Estimates, from a fitted model

# ML-estimated forbidden gap [eV]; ML-estimated thermal conductivity k [W m⁻¹ K⁻¹]; ML-estimated T_m [kelvin]
P63/m Gd0.99Eu0.01H3O3 is 5.7 3.29 950
Mg0.8Zn0.2Te is 3.0 3.60 1400
Na₃W₀.₃₈Te₀.₆₂BrO₄ is 3.9 1.29 1100
SnO1.65Te0.35 is 1.7 8.0 1400
Cs0.17Rb0.83SnI3 is 1.6 0.308 640
NbCo(SrO₃)₂ is 1.8 3.13 2300
Ag₂W₀.₉S₀.₁O₄ is 3.2 0.85 1000
P63mc Al0.87Mn0.13N is 5.0 14.4 2400
AsAl₀.₈B₀.₂ (#64) is 1.8 12.4 1600
Er(AlS₂)₃ is 3.1 1.53 1500
KCdI₃ is 3.1 0.404 640
CaSe₀.₈S₀.₂ is 3.9 6.8 2300
CuBi₃Te₃Br₅ is 0.9 0.452 710
B₂CdO₄ is 5.1 6.7 1500
Eu2ZnSi2S6O is 2.6 1.43 1400
Na₁₁Nd₁₂Fe₃O₂₈ is 2.8 1.72 1600
Cs₃NaSn₃Se₈ (#125) is 2.1 0.442 890
Ca(NdO₂)₂ is 5.0 2.19 2300
InHg₄As₄.₃Br₁.₇ is 1.4 0.61 760
Cd₂GeS₄ (#82) is 2.8 1.99 1200
Nb₂AgPSe₁₀ is 1.3 1.07 960
InGeAsTe is 0.42 2.41 930
FeSiPO₆ is 3.1 6.2 1200
Mn₀.₀₂Fe₀.₉₈CuO₂ (#166) is 1.3 6.6 1600